Approximate values from a learned model for real and hypothetical materials (not first-principles results).

When amorphous tantalum aluminum hafnium oxide (Ta<sub>0.59</sub>Al<sub>0.26</sub>Hf<sub>0.15</sub>O<sub>2.165</sub>) is calculated with ML-r2SCAN (remark: a learned potential made the glass), the zero-frequency dielectric constant is 15.0.

We ran ML-r2SCAN on amorphous zirconium aluminum hafnium niobium oxide (Zr<sub>0.55</sub>Al<sub>0.22</sub>Hf<sub>0.15</sub>Nb<sub>0.08</sub>O<sub>1.93</sub>) (remark: a learned potential made the glass) and found that its zero-frequency dielectric constant is 20.1.

When amorphous Al<sub>42.3</sub>Sr<sub>1.8</sub>O<sub>37.5</sub>N<sub>18.5</sub> is calculated with ML-r2SCAN (remark: a learned potential made the glass), the zero-frequency dielectric constant is 9.3.

We ran ML-r2SCAN on amorphous Si<sub>27.4</sub>Al<sub>7.9</sub>Zr<sub>4.4</sub>O<sub>30.2</sub>N<sub>30.2</sub> (remark: a learned potential made the glass) and found that its zero-frequency dielectric constant is 8.8.